A fitted model's guesses for known or invented materials (not calculations)

## Au₂Pb₃Sc₃ (space group P-62m, #189)
ML-r²SCAN results
elastic constant (C13): 61 GPa